Estimated by a model fitted to DFT

cubic sodium fluoride (100)/monoclinic bismuth vanadate (010) interface
functional: estimated r²SCAN+rVV10
work of separation: 0.4 J/m²

hexagonal molybdenum monocarbide (11-20)/orthorhombic TlAgTe (001) interface
functional: estimated r²SCAN+rVV10
remark: this method failed a lab check: work of separation
work of separation: 1.7 J/m²

P63/mmc Ta3AlC2(0001) on Fm-3m Pt(100)
functional: estimated r²SCAN+rVV10
work of separation: 6.7 J/m²

rock-salt indium monotelluride (111)/fcc nickel (111) interface
functional: estimated r²SCAN+rVV10
work of separation: 1.9 J/m²

cubic ZrIr3 (100)/cubic ceria (111) interface
functional: estimated r²SCAN+rVV10
remark: this method failed a lab check: work of separation
work of separation: 2.2 J/m²

cubic magnesium ditelluride (100)/tetragonal yttrium pyrogermanate (001) interface
functional: estimated r²SCAN+rVV10
work of separation: 1.1 J/m²

Cmcm TaB(111) on P4/nbm BaAl2Te4(100)
functional: estimated r²SCAN+rVV10
remark: this method failed a lab check: work of separation
work of separation: 0.9 J/m²

VSi-ended trivanadium silicide (001)–nickel (111) interface
functional: estimated r²SCAN+rVV10
remark: this method has passed no lab check, and failed one on pairs that react
work of separation: 4.9 J/m²

I4/mmm Ba2SnO4(001) on P21/c Ag2SiS3(001)
functional: estimated r²SCAN+rVV10
work of separation: 0.6 J/m²

CrB-type nickel monoboride (111)/orthorhombic CsS (101) interface
functional: estimated r²SCAN+rVV10
remark: this method failed a lab check: work of separation
work of separation: 0.4 J/m²

P63/mmc Co(0001) on Fd-3m NdMg2(110)
functional: estimated r²SCAN+rVV10
work of separation: 3 J/m²

antiperovskite K3OI (110)/triclinic HZO (001) [baddeleyite (001)] interface
functional: estimated r²SCAN+rVV10
work of separation: 0.4 J/m²

Pnnm RuP2(010) on R-3m B6P(01-12)
functional: estimated r²SCAN+rVV10
work of separation: 4.1 J/m²

fcc platinum (100)/cation-ordered rock-salt lithium orthoniobate (100) interface
functional: estimated r²SCAN+rVV10
remark: this method failed a lab check: work of separation
work of separation: 1 J/m²

L12 NbIr3 (111)/tetragonal Nb3Si2 (110) interface
functional: estimated r²SCAN+rVV10
work of separation: 5.1 J/m²

niobium pentoxide (100)–thallium (0001) interface
functional: estimated r²SCAN+rVV10
remark: this method failed a lab check: a work of adhesion's change between two substrates
work of separation: 0.5 J/m²